Predictions of a model fitted to DFT

Calculations on YIr2In5 (space group Immm) with ML-r²SCAN yield an rms electron group velocity at E_F of 6.25 ×10⁵ m/s. Calculations on CuBiVO4 (space group P4/m) (at 300 K) with ML-r²SCAN yield a lattice contribution to the thermal conductivity with 100 nm grains of 2.15 W m-1 K-1. Calculations on I4/mmm VNi3(001) on P21/m HfSe3(001) with ML-r2SCAN+rVV10 yield a shortest interatomic distance across the interface of 2.33 Å. Calculations on Ni4Nb2O9 (space group P-3c1) with ML-r2SCAN+U yield an energy separation to the next valence band of the same spin of 0.002 eV. With ML-r²SCAN, we obtain for Nb6In8GaC (space group Cmcm) an interband ε_2 averaged over 800–2500 nm of 33.7. Calculations on Ce2BiSiO6 (space group P21/c) (at 300 K) with ML-r²SCAN yield a percentage of lattice thermal conductivity from wave-like tunnelling of 19.7. Calculations on BaLa2Au (space group R3m) with ML-r²SCAN yield a σ_abs/V for a small spherical nanoparticle in water at λ = 400–700 nm of 32.7 μm²/μm³. With ML-r²SCAN, we obtain for Hf6Ge8Pd7S7 (space group Imm2) an ε_2 at 1.25 eV excluding the intraband (Drude) term of 17.2. With ML-r²SCAN, we obtain for Zn2AlZrSi2O9F (space group P1) a specific isochoric heat capacity c_v at T = 298 K of 0.587 J/g·K. With ML-r2SCAN+U shifted to the HSE06 gap, we obtain for DyAlCr2O6 (space group R3) an Abbe no. of 34.2. With ML-r²SCAN, we obtain for Ca8Mg2Pt (space group C2/m) a resistivity–mean free path product (ρλ) of 20.8 ×10⁻¹⁶ Ω m². With ML-r²SCAN, we obtain for Ba7La7Pd6 (space group F-43m) an elastic stiffness constant C12 of 18 GPa. Calculations on ordered Sr0.75Ca0.25S (space group P4/mmm) with ML-r2SCAN+rVV10 yield a predicted hydrostatic deformation potential of the lowest direct gap (dE/d ln V) of 2.26 eV. Calculations on amorphous Zr37Ti35Y16Sc12 oxide with ML-r2SCAN with HSE06's shift (remark: a learned potential made the glass; this method failed a lab check) yield a n (λ = 633 nm) of 2.212. With ML-r2SCAN+rVV10, we obtain for a-Hf25.2Al7.4Ba1.4Zr1.1O65 (remark: a learned potential made the glass) a mean coordination of the cations of 6.12. Calculations on CsKWS4 (space group P21/m) with ML-r2SCAN+rVV10 and r2SCAN yield a Frohlich coupling strength for holes of 4.0.